Values estimated by a neural network for materials that may not exist

The (100) facet of Mo4TiB3 (I4/mcm, No. 140) was studied in ML-DFT (r2SCAN), where its workfunction equals 4.08 eV.
NaCr2RhO8 (C2/m, No. 12) was studied in ML-DFT (r2SCAN), where its formation energy per atom equals -1.69 eV atom⁻¹.
Within ML-r2SCAN+rVV10, Sn2As5 (C2/m, No. 12) is found to have a compression modulus of 31.4 GPa.
NaBiIn4S8 (R3m, No. 160) was studied in ML-r2SCAN+rVV10, where its modulus of elasticity in shear equals 15.9 GPa.
Within ML-DFT (r2SCAN), YGe3N5 (Pccn, No. 56) (at 300 K) is found to have a lattice contribution to thermal conductivity in the isotopically pure limit of 4.1 W/(m K).
Pb2AcIBrF5 (C2, No. 5) was studied in ML-r2SCAN+rVV10 and HSE06, where its ε(0) equals 24.2.
ordered InAs0.8P0.2 (I-4, No. 82) was studied in ML-r2SCAN+rVV10 (remark: without LO-TO splitting), where its top zone-centre optical mode equals 297 1/cm.
The (111) facet of LaPd3Ge (Cmcm, No. 63) was studied in ML-DFT (r2SCAN), where its meta-GGA (r2SCAN) adsorption energy for *N equals 0.02 eV.
Within ML-r2SCAN+U, Nb3PW4O22 (P21/c, No. 14) is found to have a hole effective mass of 6.7 m_e.
Within ML-DFT (r2SCAN), LaV2Pt4 (Immm, No. 71) is found to have an estimated electronic band gap of 0.00 eV.
Within ML-DFT-PBEsol, the (100) facet of Sc3TaN4 (Pm-3m, No. 221) is found to have a surface energy σ of 1.53 J m⁻².
MnS3(PO4)4 (Pm, No. 6) was studied in ML-hybrid DFT (HSE06), where its estimated electronic band gap equals 4.64 eV.